Neural-network predictions for real and hypothetical materials (not first-principles results):

* In$_{0.125}$Al$_{0.3125}$Ga$_{0.5625}$As/In$_{0.1875}$Al$_{0.3125}$Ga$_{0.5}$As heterojunction, strained to In$_{0.1875}$Ga$_{0.8125}$As (001): ML-HSE06 + spin-orbit coupling (remark: this method failed a lab check) valence band offset (In$_{0.125}$Al$_{0.3125}$Ga$_{0.5625}$As relative to In$_{0.1875}$Al$_{0.3125}$Ga$_{0.5}$As) 0.0 eV